ML estimates for materials that may not exist (not simulated directly)

1. boron nitride (0001) (P6_3/mmc) deposited on SrMg2As2(0001) (P-3m1), fit 2: ML-r²SCAN+rVV10 (remark: this method failed a lab check) work of separation per unit area 0.37 J m-2
2. Ru on β-Ga2O3(001): ML-DFT (r2SCAN) specific interfacial energy 2.91 J m-2
3. Rb2AgCrTe4 (Fddd), (001) surface: ML-r²SCAN+rVV10 workfunction 4.25 eV
4. ordered Na2AuAs0.5P0.5 (Amm2, no. 38): ML-DFT (r2SCAN) effective mass of electrons 0.220 mₑ
5. Ga0.875In0.125As/aluminum arsenide, coherently strained to (001)-oriented Al0.9375Ga0.0625As: ML-HSE06 + spin-orbit coupling (remark: this method failed a lab check) conduction-band edge of the second layer above that of the first layer 0.27 eV
6. ordered In0.0625Ga0.9375N(211) slab (Im-3m, no. 229), from the bulk band edges: ML-hybrid DFT (HSE06) ionization potential 6.01 eV
7. amorphous silicon lanthanum aluminum oxide (Si0.4La0.32Al0.28O1.7): ML-DFT (r2SCAN) (remark: a learned potential made the glass) estimated bandgap with tail states 4.42 eV
8. AgNbO3/LaScO3 on K0.5Ag0.5NbO3(001): an ML model of a dielectric-dependent hybrid + spin-orbit coupling (remark: this method failed a lab check) conduction-band edge of the second layer above that of the first layer 3.19 eV